Estimated by a model fitted to DFT

Crystal & Symmetry & System & Method & Remark & Result \\
\hline
o-HfO2 & Pca2_1 & C_Hf–Li_i complex & ML-predicted HSE06 & shallow levels aren't counted & transition level above valence band (+1/-1) 4.09 eV \\
monoclinic ZrO2 & - & Cl_O–C_i complex & surrogate HSE06 & shallow levels aren't counted & transition level above valence band (+2/+1) 2.78 eV \\